Estimated by a model fitted to DFT

Within surrogate HSE06, the titanium–carbon complex (Ti_Si–C_i) in 4H-SiC (remark: shallow levels aren't counted) is found to have a (+1/0) CTL above the VBM of 1.36 eV.